Within ML-r2SCAN shifted to the HSE06 gap, Na2NbO6V [R3] is found to have a n_⊥c (λ = 589 nm) of 2.30.

Within ML-r2SCAN shifted to the HSE06 gap, AgCdF4K [I4mm] is found to have a n_⊥c (λ = 589 nm) of 1.55.

Ba4Ge2Te [I-42d] was studied in ML-r2SCAN shifted to the HSE06 gap + SOC, where its n_⊥c (λ = 589 nm) equals 3.49.

Cl6GeNp [P-31m] was studied in ML-r2SCAN+rVV10 shifted to the HSE06 gap, where its n_⊥c (λ = 589 nm) equals 2.17.

Within ML-r2SCAN+U+rVV10 shifted to the HSE06 gap, K2PbSnBr6 [R-3] is found to have a n_⊥c (λ = 589 nm) of 2.25.

Within ML-r2SCAN+U shifted to the HSE06 gap, F6PuRb [R-3] is found to have a n_⊥c (λ = 589 nm) of 1.56.

Within ML-r2SCAN+rVV10 shifted to the HSE06 gap, MgTe4Zn3 [I-42m] is found to have a n_⊥c (λ = 589 nm) of 2.84.

Within ML-r2SCAN+U+rVV10 shifted to the HSE06 gap, CoI5Rb3 [I4/mcm] is found to have a n_⊥c (λ = 589 nm) of 1.90.